These calculated values have been blurred a little, so none is exact

monoclinic HfO2 [P21/c], C-on-O substitution adjacent to one Cu atom in an interstitial position | approximate HSE06 (remark: the host may rearrange around C_O–Cu_i(-3); a level of C_O–Cu_i may be missing) | (-1/-3) level measured from the valence band maximum: 5.04 eV
theta-Al2O3 [C2/m], complex of the O vacancy and the Ga-on-Al substitution at nearest-neighbour separation | approximate HSE06 | pair binding energy at total charge -2: 1.84 eV
4H-SiC [P63mc], nearest-neighbor pair of Sc in place of one Si atom and an Al atom occupying a Si site | approximate HSE06 | binding energy with pair and constituents neutral: 0.46 eV
rhombohedral LaAlO3, interstitially diffusing H with charge +1 | approximate HSE06 | rate-limiting migration barrier (in all three dimensions): 0.41 eV
InGaZnO4 [P2/m], Al_Zn-V_Zn pair, an ordered alloy | approximate HSE06 | binding energy at E_F = mid-gap: 0.67 eV
anatase TiO2, vacancy of O next to a vacancy of Ti | approximate HSE06 (remark: the host may rearrange around v_O–v_Ti(+1); the host may rearrange around v_Ti(-1)) | pair binding energy at total charge +1: 0.93 eV
zinc-blende GaAs, Cu_Ga substitution paired with S at an As site | approximate HSE06 | binding energy of the pair in charge state -1: 0.88 eV
α-quartz GeO2, vacancy of O next to a vacancy of O | approximate HSE06 | binding energy (positive if they attract) (v_O(0) + v_O(0) → v_O–v_O(0)): 0.52 eV
monoclinic ZrO2 [P21/c], Ge atom occupying a Zr site beside F on the O site | approximate HSE06 | binding energy (positive if they attract) (F_O(+1) + Ge_Zr(-2) → F_O–Ge_Zr(-1)): 1.34 eV
2H-AlN, Ti_Al-H_i pair | approximate HSE06 | binding energy for Ti_Al(+1) + H_i(+1) → Ti_Al–H_i(+2): -0.76 eV
diamond, Sn on C's site next to a vacancy of C | approximate HSE06 | binding energy (positive if they attract) (between neutral defects): 9.78 eV
beta-Ga2O3 [C2/m], S on the O sublattice immediately neighbouring an interstitial Ga atom | approximate HSE06 (remark: S_O–Ga_i(+7) may not be converged; S_O(+4) may not be converged; the host may rearrange around S_O(+4)) | stabilization energy of the pair in S_O(+4) + Ga_i(+3) → S_O–Ga_i(+7): -2.39 eV